Formula; Space group; Theory; Result
Ge2IrGa5; Cmcm; ML-r2SCAN; plasma frequency ωp 3.8 eV
BaZrTiO2; I-4m2; ML-r2SCAN; plasma frequency ωp 2.5 eV
Mg24Ta2BPt3W2; Cmcm; ML-r2SCAN; plasma frequency ωp 2.7 eV
Zn14Fe2Cu2Ni13Pt4; P-3m1; ML-r2SCAN, from the Fermi surface; average plasma frequency 4.2 eV
Li2Ti3Si3C; P6_3/mcm; ML-r2SCAN; plasma frequency ωp 2.8 eV
La6Mg3In; P-6; ML-r2SCAN; plasma frequency ωp 1.8 eV
Yb4MgPd; F-43m; ML-r2SCAN; plasma frequency ωp 1.8 eV
CaLa3Cu16Ni4; C2/m; ML-r2SCAN; plasma frequency ωp 3.2 eV
MnSnSe4; C2/m; ML-r2SCAN+rVV10; plasma frequency ωp 1.6 eV
Al3C; P21/m; ML-r2SCAN; intraband plasma energy at the r2SCAN level 5.6 eV
K2Ni2USe4; P-1; ML-r2SCAN; plasma frequency ωp 0.8 eV
Ba3Sr7Ca2; Imma; ML-r2SCAN; plasma frequency ωp 1.4 eV
MgPt2Al4; R3m; ML-r2SCAN; plasma frequency ωp 5.6 eV
Co2Ga9Sn; P4/mmm; ML-r2SCAN; plasma frequency ωp 4.8 eV
Ca2Ni2In3Ga; R3m; ML-r2SCAN; plasma frequency ωp 4.7 eV
Ba5RhP; P2_1/m; an ML model of the bands' velocities (r2SCAN, with PBEsol's spin-orbit correction); intraband plasma energy at the r2SCAN level 1.2 eV
ErHg2; Im-3; ML-r2SCAN; plasma frequency ωp 4.2 eV
LaCoIn6; P4/mmm; ML-r2SCAN; plasma frequency ωp 3.7 eV
Au9Si2Se2; P-1; ML-r2SCAN; plasma frequency ωp 3.5 eV
ZrRhGe; F-43m; ML-r2SCAN; plasma frequency ωp 3.9 eV
GdGa2Ru2; P-3m1; ML-r2SCAN; intraband plasma energy at the r2SCAN level 4.3 eV
YCo2As2; P4/nmm; ML-r2SCAN; plasma frequency ωp 3.7 eV
Hf8PdZn2; C2/m; ML-r2SCAN; plasma frequency ωp 2.2 eV
Pd6AlSb2; P-62m; ML-r2SCAN; plasma frequency ωp 4.3 eV